Learned estimates of DFT results for materials that may not exist (not calculations).

- Ba3SbP (space group P2_1/c): ML-r2SCAN+rVV10 shifted to the HSE06 gap ideal solar cell efficiency for a 0.5 μm thick absorber with direct absorption only 29.1 %
- GaBiO3 (space group R-3): ML-r2SCAN+rVV10 shifted to the HSE06 gap ideal solar cell efficiency for a 0.5 μm thick absorber with direct absorption only 0.0 %
- BaSrAlFe2F11 (space group P32): ML-r2SCAN+U shifted to the HSE06 gap ideal solar cell efficiency for a 0.5 μm thick absorber with direct absorption only 0.1 %
- LaVS4 (space group P-1): ML-r2SCAN+rVV10 shifted to the HSE06 gap ideal solar cell efficiency for a 0.5 μm thick absorber with direct absorption only 11.8 %
- LiZnVO4 (lithium zinc vanadate) (space group R3): ML-r2SCAN+U shifted to the HSE06 gap ideal solar cell efficiency for a 0.5 μm thick absorber with direct absorption only 0.0 %
- AgNiAsS3 (space group P212121): ML-r2SCAN shifted to the HSE06 gap ideal solar cell efficiency for a 0.5 μm thick absorber with direct absorption only 20.0 %
- YF3 (yttrium fluoride) (space group Pnma): ML-r2SCAN shifted to the HSE06 gap ideal solar cell efficiency for a 0.5 μm thick absorber with direct absorption only 0.0 %
- La10Se19 (space group P4_2/n): ML-r2SCAN shifted to the HSE06 gap ideal solar cell efficiency for a 0.5 μm thick absorber with direct absorption only 12.0 %
- BaDy2Al2O7 (space group I4/mmm): ML-r2SCAN shifted to the HSE06 gap ideal solar cell efficiency for a 0.5 μm thick absorber with direct absorption only 0.0 %
- NaAgCdSe2 (space group I-4m2): ML-r2SCAN+rVV10 shifted to the HSE06 gap ideal solar cell efficiency for a 0.5 μm thick absorber with direct absorption only 26.9 %
- RuH4MoN2O4 (space group Cm): ML-r2SCAN+rVV10 shifted to the HSE06 gap ideal solar cell efficiency for a 0.5 μm thick absorber with direct absorption only 4.6 %
- LiCuSe4 (space group Pmna): ML-r2SCAN shifted to the HSE06 gap ideal solar cell efficiency for a 0.5 μm thick absorber with direct absorption only 24.1 %
- PbMgNiF6 (space group P-31c): ML-r2SCAN shifted to the HSE06 gap ideal solar cell efficiency for a 0.5 μm thick absorber with direct absorption only 0.0 %
- Sn20H18Mg3Rb4O18 (space group P-1): ML-r2SCAN+rVV10 shifted to the HSE06 gap ideal solar cell efficiency for a 0.5 μm thick absorber with direct absorption only 7.8 %
- K2LiSb (space group P6_3/mmc): ML-r2SCAN+rVV10 shifted to the HSE06 gap ideal solar cell efficiency for a 0.5 μm thick absorber with direct absorption only 26.5 %
- AlTa3(NbO4)6 (space group R3): ML-r2SCAN shifted to the HSE06 gap ideal solar cell efficiency for a 0.5 μm thick absorber with direct absorption only 0.0 %
- TmAgTe2 (space group P-3m1): ML-r2SCAN+rVV10 shifted to the HSE06 gap ideal solar cell efficiency for a 0.5 μm thick absorber with direct absorption only 12.4 %
- In3Al5Se12 (space group Ia-3d): ML-r2SCAN shifted to the HSE06 gap + SOC ideal solar cell efficiency for a 0.5 μm thick absorber with direct absorption only 23.2 %
- KRb3Mo8I4O32 (space group P1): ML-r2SCAN shifted to the HSE06 gap ideal solar cell efficiency for a 0.5 μm thick absorber with direct absorption only 1.5 %
- Rb3TlAt4 (space group R-3m): ML-r2SCAN shifted to the HSE06 gap ideal solar cell efficiency for a 0.5 μm thick absorber with direct absorption only 1.0 %
- KLa2SbO6 (space group R-3): ML-r2SCAN shifted to the HSE06 gap ideal solar cell efficiency for a 0.5 μm thick absorber with direct absorption only 0.0 %
- BaAuScTe3 (space group P2_1/m): ML-r2SCAN shifted to the HSE06 gap + SOC ideal solar cell efficiency for a 0.5 μm thick absorber with direct absorption only 12.9 %
- Mg3SnO2(PO4)2 (space group P2_1/c): ML-r2SCAN+rVV10 shifted to the HSE06 gap ideal solar cell efficiency for a 0.5 μm thick absorber with direct absorption only 0.1 %
- GdHfZnO2F5 (space group P-1): ML-r2SCAN shifted to the HSE06 gap + SOC ideal solar cell efficiency for a 0.5 μm thick absorber with direct absorption only 0.0 %